Machine-learning estimates, not calculations

Compound	Symmetry	System	Functional	Remark	Result
rock-salt magnesia	-	O-site vacancy neighboring an O-site vacancy	ML-estimated HSE06	shallow levels aren't counted	(2+/+) charge transition level below the CBM 3.28 eV
monoclinic hafnium dioxide	-	Hf-site Ti neighboring Mn at an interstitial site	estimated HSE06	shallow levels aren't counted	(2+/+) charge transition level below the CBM 3.05 eV
4H-carborundum	-	C-site F neighboring Co at an interstitial site	surrogate HSE06	shallow levels aren't counted	(0/-) charge transition level below the CBM 0.12 eV
zinc-blende indium(III) phosphide	-	In-site La neighboring In-site W	ML-predicted HSE06	shallow levels aren't counted	(3+/2+) charge transition level below the CBM 1 eV
2H-tungsten(IV) selenide	P6₃/mmc, No. 194	W-site Hf neighboring Se-site P	ML-estimated HSE06	shallow levels aren't counted	(0/-) charge transition level below the CBM 1.14 eV
wurtzite AlN	P63mc	Cd on Al's site next to Sc on Al's site	ML-predicted HSE06	shallow levels aren't counted	(0/-) charge transition level below the CBM 4.65 eV
monoclinic gallia	-	Ga-site Y neighboring C at an interstitial site	estimated HSE06	shallow levels aren't counted	(+/0) charge transition level below the CBM 0.99 eV
monoclinic zirconium oxide	P2₁/c, No. 14	Zr-site Re neighboring Zr-site Si	ML-estimated HSE06	shallow levels aren't counted	(3+/2+) charge transition level below the CBM 2.8 eV
c-elemental silicon	-	As at a substitutional site neighboring Pd at a substitutional site	ML-estimated HSE06	shallow levels aren't counted	(0/-) charge transition level below the CBM 0.12 eV
quartz (silicon dioxide)	P3₂21, No. 154	Si-site As neighboring Si-site Zn	ML-predicted HSE06	shallow levels aren't counted	(-/3-) charge transition level below the CBM 1.49 eV
tetragonal strontium titanium oxide	-	Sr-site Nb neighboring Sr-site Zn	ML-estimated HSE06	shallow levels aren't counted	(4+/3+) charge transition level below the CBM 3.19 eV
zinc-blende GaAs	F-43m	Mg on Ga's site next to W on Ga's site	ML-estimated HSE06	shallow levels aren't counted	(2+/+) charge transition level below the CBM 0.93 eV